Machine-learning estimates, not calculations

Within ML-estimated r²SCAN+rVV10, the ZnF2(100) (P42/mnm)/BaNiO3(11-20) (P63/mmc) interface is found to have an interfacial work of separation of 1.44 J m⁻². Nb(110) on BaO-ended BaZrO3(001) (cubic perovskite structure) was studied in ML-estimated r²SCAN+rVV10 (remark: this method failed a lab check: a work of adhesion's change between two substrates), where its interfacial work of separation equals 1.05 J m⁻². the InTe(111) (Fm-3m)/Pt(111) (Fm-3m) interface was studied in ML-estimated r²SCAN+rVV10, where its interfacial work of separation equals 2.58 J m⁻². the Mo2GaC(10-10) (P63/mmc)/TaC(100) (Fm-3m) interface was studied in ML-estimated r²SCAN+rVV10, where its interfacial work of separation equals 1.86 J m⁻². the SrZn2As2(0001) (P-3m1)/Ca2AsI(0001) (R-3m) interface was studied in ML-estimated r²SCAN+rVV10, where its interfacial work of separation equals 0.23 J m⁻². the Os(10-10) (P63/mmc)/CaBr2(110) (Pnnm) interface was studied in ML-estimated r²SCAN+rVV10 (remark: this method failed a lab check: work of separation), where its interfacial work of separation equals 0.52 J m⁻². P4/mmm FePd(101) on P4/mbm Nb3B2(111) was studied in ML-estimated r²SCAN+rVV10, where its interfacial work of separation equals 4.21 J m⁻². the NdMg2(111) (Fd-3m)/B6P(0001) (R-3m) interface was studied in ML-estimated r²SCAN+rVV10 (remark: this method failed a lab check: work of separation), where its interfacial work of separation equals 3.3 J m⁻². Within ML-estimated r²SCAN+rVV10, the BaAg2(112) (Imma)/PdCoO2(01-12) (R-3m) interface is found to have an interfacial work of separation of 1.88 J m⁻². Within ML-estimated r²SCAN+rVV10, Al3Sc(111) on Co-ended CoSi(111) (FeSi structure) (remark: this method has passed no lab check, and failed one on pairs that react) is found to have an interfacial work of separation of 2.99 J m⁻². the HgCdTe2(100) (P-4m2) [zincblende (110)]/RbHoSe2(10-14) (R-3m) interface was studied in ML-estimated r²SCAN+rVV10, where its interfacial work of separation equals 0.38 J m⁻². Within ML-estimated r²SCAN+rVV10, Fm-3m Ir(110) on P213 RhSi(110) is found to have an interfacial work of separation of 4.57 J m⁻². Within ML-estimated r²SCAN+rVV10, P-3m1 CaZn2As2(0001) on Pnma YScO3(110) is found to have an interfacial work of separation of 1 J m⁻². P63/mmc ZrNi3(10-10) on P-3m1 Ni2In3(0001) was studied in ML-estimated r²SCAN+rVV10, where its interfacial work of separation equals 2.84 J m⁻². Within ML-estimated r²SCAN+rVV10, Pm-3m YPt3(110) on Fm-3m Ni(100) is found to have an interfacial work of separation of 4.03 J m⁻². the Fe3Si(111) (Fm-3m)/InN(10-10) (P63mc) interface was studied in ML-estimated r²SCAN+rVV10 (remark: this method failed a lab check: work of separation), where its interfacial work of separation equals 3.41 J m⁻².